# Predictions of a model fitted to DFT for possibly hypothetical materials (not simulated directly)

crystal	space group	system	theory	result
AgFe<sub>3</sub>Ir	Pm-3m	-	ML-r²SCAN	colour CIELAB (L*) 79.7
YF<sub>3</sub>	R-3c	calculated at 300 K	ML-r²SCAN	median lifetime (heat carriers) 1.11 ps
CaTi2SnO6	Amm2	-	ML-r²SCAN	largest clamped film e31f 1.01 C/m²
BiSbCl8	P-1	-	ML-DD-r²SCANH with spin-orbit coupling	excess of the least direct gap over the band gap by DD-r2SCANH 0.023 eV